Machine-learning estimates, not calculations

At the ML-estimated r2SCAN+rVV10 level, a ThIr5 (0001) [P6/mmm]/MnPd (110) [P4/mmm] stack shows a work of separation of 4.3 J/m².